Estimates for ideal, clean interfaces

When Li(110)/TiSe2(0001) is calculated with estimated r2SCAN+rVV10, the work of separation is 1.88 J/m².